Estimates for ideal, clean interfaces

formula & method & remark & result \\
\hline
IrO2 (101)/Pb (110) junction & ML-predicted r2SCAN+rVV10 & - & work of separation (WoS) 1.84 J m-2 \\
AgCu2PS4 (010)/Cu3PSe4 (010) junction & ML-predicted r2SCAN+rVV10 & - & work of separation (WoS) 0.76 J m-2 \\
ZrGe2 (010)/TiC (100) junction & ML-predicted r2SCAN+rVV10 & - & work of separation (WoS) 2.36 J m-2 \\
Pm-3m Ni3Ge(110) on P63/mmc Hf2S(0001) & ML-predicted r2SCAN+rVV10 & - & work of separation (WoS) 5.18 J m-2 \\
ErSb (100)/Ti3InN (100) junction & ML-predicted r2SCAN+rVV10 & - & work of separation (WoS) 2.74 J m-2 \\
Sr (111)/Fe2P-structured Pd2Si (0001) interface & ML-predicted r2SCAN+rVV10 & this method has passed no lab check, and failed one on pairs that react & interfacial cleavage energy 2.06 J m-2 \\
Ta2C (01-11)/ZnAs (010) junction & ML-predicted r2SCAN+rVV10 & this method failed a lab check: work of separation & work of separation (WoS) 2.06 J m-2 \\
Fm-3m K2S(111) on P-3m1 CaMg2As2(10-11) & ML-predicted r2SCAN+rVV10 & - & work of separation (WoS) 0.39 J m-2 \\
Cr2AlC (10-10)/AlWO4 (20-1) junction & ML-predicted r2SCAN+rVV10 & this method failed a lab check: work of separation & work of separation (WoS) 1.55 J m-2 \\
R-3m Y2C(0001) on P-3m1 BaMg2Sb2(0001) & ML-predicted r2SCAN+rVV10 & this method failed a lab check: work of separation & work of separation (WoS) 1.32 J m-2 \\
Zr2Se (010)/Ge2As2Te5 (0001) junction & ML-predicted r2SCAN+rVV10 & this method failed a lab check: work of separation & work of separation (WoS) 1.83 J m-2 \\
NiB (111)/Sr2TiO4 (001) junction & ML-predicted r2SCAN+rVV10 & this method failed a lab check: work of separation & work of separation (WoS) 1.51 J m-2 \\
TiAl (101)/ilmenite-structured ZnTiO3 (10−14) interface & ML-predicted r2SCAN+rVV10 & this method failed a lab check: a work of adhesion's change between two substrates & interfacial cleavage energy 2.15 J m-2 \\
Au (001)/fluorite-structured BaF2 (110) interface & ML-predicted r2SCAN+rVV10 & this method failed a lab check: a work of adhesion's change between two substrates & interfacial cleavage energy 0.41 J m-2 \\
LaMg (110)/RuAs2 (001) junction & ML-predicted r2SCAN+rVV10 & this method failed a lab check: work of separation & work of separation (WoS) 3.11 J m-2 \\
V (110)/NbIr (110) junction & ML-predicted r2SCAN+rVV10 & - & work of separation (WoS) 5.77 J m-2 \\